MnCd$_7$Te$_8$ (manganese cadmium telluride) (F$\bar{4}$3m), F replacing Te (FTe) by ML-HSE06 (remark: further charges may be stable) => acceptor ionization energy (0/-) 1.33 eV
Cu2AlBSe4 (I-4), Mn on Cu's site by ML-HSE06 (remark: further charges may be stable) => acceptor ionization energy (0/-) 2.48 eV
C$_{19}$H$_{14}$N$_2$ (P$\bar{1}$), B replacing C (BC) by ML-HSE06 (remark: further charges may be stable) => acceptor ionization energy (0/-) 1.79 eV
Rb$_2$Sc$_2$SnS$_6$ (rubidium scandium tin sulfide) (C2/m), Sn vacancy (VSn) by ML-r2SCAN with HSE06 band edges (remark: further charges may be stable) => acceptor ionization energy (0/-) 1.44 eV
CdBeTe$_2$ (cadmium beryllium telluride) (I$\bar{4}$2d), Pr replacing Cd (PrCd) by ML-r2SCAN+rVV10 with HSE06 band edges (remark: further charges may be stable; 4f levels left out) => acceptor ionization energy (0/-) 2.28 eV
BaTe$_2$ (barium ditelluride) (I4/mcm), F replacing Te (FTe) by ML-HSE06 (remark: further charges may be stable) => acceptor ionization energy (0/-) 0.07 eV
ZnZrNb$_2$O$_8$ (zinc zirconium niobium oxide) (P2), N replacing O (NO) by ML-r2SCAN with HSE06 band edges (remark: further charges may be stable) => acceptor ionization energy (0/-) 1.97 eV
SrSc$_2$Sb$_2$O$_7$ (R32), Li replacing Sr (LiSr) by ML-HSE06 (remark: further charges may be stable) => acceptor ionization energy (0/-) 0.66 eV